Output of a DFT surrogate:

compound, space group, system, theory, remark, result
amorphous 81SiO2-14.9Al2O3-4.2La2O3 (mol%), -, -, an ML model of a learned potential, -, mass density (ρ) 2.61 g/cm^3
Ni2Ir3, P-3m1, "neutral Ni vacancy, Ni-rich", ML-r²SCAN, -, formation energy E_f 1.53 eV
amorphous Si65Ta26Al9 oxynitride with 39% N, -, -, an ML model of a learned potential, -, mass density (ρ) 4.23 g/cm^3
1L PtTe2 supported on Ru(11-20), -, -, ML-r²SCAN+rVV10 with HSE06 band edges, this method failed a lab check, n-type SBH 1.21 eV
a-P0.6Si0.4O2.3/1L MoTe2 interface, -, -, ML-r²SCAN with hybrid band edges, a learned potential made the glass; this method failed a lab check, conduction band discontinuity (P0.6Si0.4O2.3 minus MoTe2) 2.15 eV
In4BiSb3, Pm-3m, -, ML-r²SCAN, -, elastic shear modulus 21.6 GPa
Si3Mo2WSe6O6, P-1, temperature: 300, ML-r²SCAN+rVV10, -, "isotropic average of the lattice thermal conductivity tensor at 300 K without isotopic disorder (phonon Boltzmann equation, r2SCAN meta-GGA) 17.1 W m-1 K-1"
LiCdPF6, P-31c, -, ML-HSE, -, predicted energy gap 4.77 eV
Ta3GaN, Pm-3m, "Ga_Ta + Ta_Ga antisite pair, charge: 0", ML-r²SCAN, -, defect formation energy E_form of a closely spaced antisite pair 1.63 eV
MgSc2Al15Ru18, Pmn21, -, ML-r²SCAN, -, elastic shear modulus 104 GPa
Ba6SrZr(BO3)6, R-3, B-site Ge (Ge_{B}), ML-r²SCAN with HSE06 band edges, further charges may be stable, acceptor level (−/0) above Ev 3.30 eV
Pb2LuAl3O8, Pn-3m, (221) surface, ML-r²SCAN, -, valence band maximum below the vacuum level 5.19 eV